{"formula": "La2S6Sc4Se3", "sg": "P21/m", "xc": "ML-r2SCAN and r2SCAN+rVV10", "total (electronic + ionic) dielectric constant": 20.0}
{"formula": "GaN2Sc", "sg": "Pna21", "xc": "ML-DFT-r2SCAN", "total (electronic + ionic) dielectric constant": 12.6}
{"formula": "BaMnRbS4", "sg": "P21/m", "xc": "ML-DFT-r2SCAN", "total (electronic + ionic) dielectric constant": 11.8}
{"formula": "AuCeRbS3", "sg": "Cmcm", "xc": "ML-DFT-r2SCAN", "total (electronic + ionic) dielectric constant": 16.4}
{"formula": "LiGaSe2", "sg": "I-42d", "xc": "ML-r2SCAN and r2SCAN+rVV10", "total (electronic + ionic) dielectric constant": 8.0}
{"formula": "GdTa7O19", "sg": "P-6c2", "xc": "ML-DFT-r2SCAN", "total (electronic + ionic) dielectric constant": 37.4}
{"formula": "BaCoCrF9", "sg": "P212121", "xc": "ML-r2SCAN+U and HSE06", "total (electronic + ionic) dielectric constant": 7.8}
{"formula": "Ga4S8Sn", "sg": "R3m", "xc": "ML-HSEsol", "total (electronic + ionic) dielectric constant": 12.2}